Learned estimates of DFT results for possibly hypothetical materials (not simulated directly).

With ML-r²SCAN+rVV10, we obtain for Rh (001) deposited on Ta-terminated ε-TaN-structured TaN (0001) (remark: this method failed a lab check) an interfacial cleavage energy of 6.59 J m⁻².

Calculations on Re(0001) on NbSi2(0001) (C40 structure) with ML-r²SCAN+rVV10 (remark: this method failed a lab check) yield an interfacial cleavage energy of 5.14 J m⁻².

Calculations on TiN (001) deposited on baddeleyite-structured HfO2 (111) with ML-r²SCAN+rVV10 (remark: this method failed a lab check) yield an interfacial cleavage energy of 1.09 J m⁻².

With ML-r²SCAN+rVV10, we obtain for Fe (110) deposited on α-silicon nitride-structured Si3N4 (0001) (remark: this method failed a lab check) an interfacial cleavage energy of 2.85 J m⁻².

With ML-r²SCAN+rVV10, we obtain for In(101) on Pd2Si(10−11) (Fe2P structure) (remark: this method failed a lab check) an interfacial cleavage energy of 1.91 J m⁻².

With ML-r²SCAN+rVV10, we obtain for Ru (0001) deposited on V2C (110) (remark: this method failed a lab check) an interfacial cleavage energy of 4.85 J m⁻².

With ML-r²SCAN+rVV10, we obtain for W (110) deposited on OsO2 (110) (remark: this method failed a lab check) an interfacial cleavage energy of 3.90 J m⁻².

Calculations on La (001) deposited on KTaO3 (110) with ML-r²SCAN+rVV10 (remark: this method failed a lab check) yield an interfacial cleavage energy of 1.89 J m⁻².

With ML-r²SCAN+rVV10, we obtain for Pb (111) deposited on CaTiO3 (100) (remark: this method failed a lab check) an interfacial cleavage energy of 0.48 J m⁻².

With ML-r²SCAN+rVV10, we obtain for Ta (110) deposited on HfSiO4 (101) (remark: this method failed a lab check) an interfacial cleavage energy of 1.91 J m⁻².

With ML-r²SCAN+rVV10, we obtain for Bi (0001) deposited on Zr-terminated SrZrO3 (101) (remark: this method failed a lab check) an interfacial cleavage energy of 0.43 J m⁻².

Calculations on NiAl(110) on BeO(10−10) (wurtzite structure) with ML-r²SCAN+rVV10 (remark: this method failed a lab check) yield an interfacial cleavage energy of 0.61 J m⁻².

Calculations on Pb (111) deposited on Li2SiO3 (100) with ML-r²SCAN+rVV10 (remark: this method failed a lab check) yield an interfacial cleavage energy of 0.30 J m⁻².

Calculations on RuAl (110) deposited on SnO2 (101) with ML-r²SCAN+rVV10 (remark: this method failed a lab check) yield an interfacial cleavage energy of 2.58 J m⁻².

With ML-r²SCAN+rVV10, we obtain for Ba (110) deposited on LaInO3 (001) (remark: this method failed a lab check) an interfacial cleavage energy of 1.79 J m⁻².

Calculations on Ir (001) deposited on YVO4 (110) with ML-r²SCAN+rVV10 (remark: this method failed a lab check) yield an interfacial cleavage energy of 1.28 J m⁻².

Calculations on Os (0001) deposited on MgAl2O4 (001) with ML-r²SCAN+rVV10 (remark: this method failed a lab check) yield an interfacial cleavage energy of 0.87 J m⁻².

With ML-r²SCAN+rVV10, we obtain for W (110) deposited on WC-terminated W2C (110) (remark: this method failed a lab check) an interfacial cleavage energy of 5.22 J m⁻².

Calculations on Pt3Sn (111) deposited on MoSi-terminated Mo3Si (001) with ML-r²SCAN+rVV10 (remark: this method failed a lab check) yield an interfacial cleavage energy of 3.76 J m⁻².

With ML-r²SCAN+rVV10, we obtain for Rh (001) deposited on Mo2N (101) (remark: this method failed a lab check) an interfacial cleavage energy of 4.39 J m⁻².

Calculations on Ga(010) on MgCO3(10−14) (calcite structure) with ML-r²SCAN+rVV10 (remark: this method failed a lab check) yield an interfacial cleavage energy of 0.33 J m⁻².

Calculations on CuPd (110) deposited on LiGaO2 (010) with ML-r²SCAN+rVV10 (remark: this method failed a lab check) yield an interfacial cleavage energy of 1.38 J m⁻².

Calculations on Ir (001) deposited on TaN-terminated Ta2N (11−21) with ML-r²SCAN+rVV10 (remark: this method failed a lab check) yield an interfacial cleavage energy of 5.65 J m⁻².

With ML-r²SCAN+rVV10, we obtain for Be (0001) deposited on W-terminated WC (0001) (remark: this method failed a lab check) an interfacial cleavage energy of 4.52 J m⁻².

With ML-r²SCAN+rVV10, we obtain for Cu3Au (111) deposited on Pd-terminated PdCoO2 (0001) (remark: this method failed a lab check) an interfacial cleavage energy of 3.90 J m⁻².

With ML-r²SCAN+rVV10, we obtain for Pt (111) deposited on SrMoO3 (110) (remark: this method failed a lab check) an interfacial cleavage energy of 2.14 J m⁻².

Calculations on Al3Sc (111) deposited on tungsten carbide-structured TaN (10−10) with ML-r²SCAN+rVV10 (remark: this method failed a lab check) yield an interfacial cleavage energy of 2.27 J m⁻².

Calculations on In(101) on Ta2Si(112) (CuAl2 structure) with ML-r²SCAN+rVV10 (remark: this method failed a lab check) yield an interfacial cleavage energy of 2.37 J m⁻².

Calculations on Ru (0001) deposited on Si-terminated W5Si3 (110) with ML-r²SCAN+rVV10 (remark: this method failed a lab check) yield an interfacial cleavage energy of 4.42 J m⁻².

Calculations on AgMg (110) deposited on Li2O (111) with ML-r²SCAN+rVV10 (remark: this method failed a lab check) yield an interfacial cleavage energy of 0.44 J m⁻².

Calculations on Cd(0001) on ZrO2(001) (baddeleyite structure) with ML-r²SCAN+rVV10 (remark: this method failed a lab check) yield an interfacial cleavage energy of 0.56 J m⁻².

Calculations on Rh (111) deposited on NbN (110) with ML-r²SCAN+rVV10 (remark: this method failed a lab check) yield an interfacial cleavage energy of 4.21 J m⁻².